Approximate values from a learned model for known or invented materials (not simulated directly).

ML-r²SCAN gives Ba2Ca2Mg4GaSi4Ge (space group P4/nmm, #129) a plasma frequency of 2.9 eV.
ML-r²SCAN+rVV10 gives a V(Te)× center in Tl3Y2ScTe6 (space group P-42m, #111) (Te-rich) a formation energy of 3.4 eV.
ML-r²SCAN gives BaY2O4 (space group Cmcm, #63) a static dielectric constant of 19.
ML-r²SCAN gives the (10-11) surface of FeB2 (space group P6/mmm) a surface energy of 1.6 J/m².
ML-r²SCAN with HSE06 band edges gives VB2 on Ge(110) (remark: this method failed a lab check) an electron barrier of 0.5 eV.
ML-r²SCAN gives Tc3Co (space group Pmmn, #59) a phonon-limited resistivity at 300 K of 27 μΩ cm.
ML-r²SCAN+D3 predicts that a-Ga9Ge6Si10Se75 (remark: a learned potential made the glass) has a formation energy of -0.2 eV/atom.
ML-r²SCAN predicts that TmSbO4 (space group P2/c, #13) (temperature: 300 K) has an isotopically pure lattice thermal conductivity of 6 W/(m K).